crystal & symmetry & theory & result \\
\hline
La$_3$Mn$_7$ & Cmmm & ML-r²SCAN & free-carrier plasma frequency 1.76 eV \\
Y$_5$MgIn$_6$ & Immm & ML-r²SCAN & free-carrier plasma frequency 3.35 eV \\
Sr$_3$CuAg & C2/m & ML-r²SCAN & free-carrier plasma frequency 2.65 eV \\
Mn$_7$Al$_7$Co$_7$Cu$_{15}$Ni & R3m & ML-r²SCAN & free-carrier plasma frequency 4.85 eV \\
SrTeGa3 & Immm & ML-r²SCAN & free-carrier plasma frequency 3.89 eV \\
YSr$_3$Rh & Pmn2$_1$ & ML-r2SCAN+rVV10 & free-carrier plasma frequency 1.81 eV \\
AuPd$_9$Mn$_2$ & P4/mmm & ML-r²SCAN & free-carrier plasma frequency 4.75 eV \\
AuAg$_2$Zn$_2$ & C2/c & ML-r²SCAN & free-carrier plasma frequency 7.40 eV \\
Zr$_3$Be$_4$C$_5$ & R$\bar{3}$m & ML-r²SCAN & intraband plasma energy at the r2SCAN level 3.32 eV \\
La$_{18}$Ag$_3$Te$_{11}$Ir$_7$ & C2/m & ML-r2SCAN+rVV10 & free-carrier plasma frequency 1.64 eV \\
Ni$_2$CuZn$_3$ & P4/mmm & ML-r²SCAN & free-carrier plasma frequency 6.63 eV \\
Pd$_9$Ir$_2$Al & P4/mmm & ML-r²SCAN & free-carrier plasma frequency 3.91 eV \\
V12Ir10Ru3Rh5 & P-6c2 & ML-r²SCAN & free-carrier plasma frequency 2.83 eV \\
MnIn4CoPd & Im-3m & ML-r²SCAN & free-carrier plasma frequency 3.81 eV \\
Sr$_2$Cu$_3$ & P$\bar{3}$m1 & ML-r²SCAN & free-carrier plasma frequency 4.29 eV \\
Au$_8$Ga & Pma2 & ML-r2SCAN+rVV10 & free-carrier plasma frequency 6.63 eV \\
HfV$_2$ & I4$_1$22 & ML-r²SCAN & free-carrier plasma frequency 1.97 eV \\
Y$_3$ScIn$_8$Pd$_2$Pt$_6$ & P$\bar{6}$ & ML-r2SCAN, from the Fermi surface & average unscreened plasma frequency 3.63 eV \\
Zr3Sn & Pm-3n & ML-r2SCAN, from the Fermi surface & average unscreened plasma frequency 3.89 eV \\
Nb$_4$AlB$_2$As & P$\bar{6}$m2 & ML-r²SCAN & free-carrier plasma frequency 3.11 eV \\
ZnSn$_2$As$_3$ & Cc & ML-r²SCAN & free-carrier plasma frequency 3.04 eV \\
La$_6$GaSn$_{12}$Pb & P1 & ML-r²SCAN & free-carrier plasma frequency 2.77 eV \\
Ta$_2$CrFe & Fm$\bar{3}$m & ML-r²SCAN & free-carrier plasma frequency 3.94 eV \\
Nb3Co2Au3 & P4mm & ML-r²SCAN & free-carrier plasma frequency 3.26 eV \\